# Values estimated by a neural network for materials that may not exist

When HgO6Sb2(0001) surface (space group No. 162) is calculated with ML-DFT-r2SCAN, the ionisation energy is 7.56 eV.